Rough figures, taken from calculations and perturbed at random

[approximate HSE] monoclinic HfO2, copper–magnesium defect pair (Cu_i–Mg_Hf): charge-state transition level (-1/-3) referenced to the VBM = 5.16 eV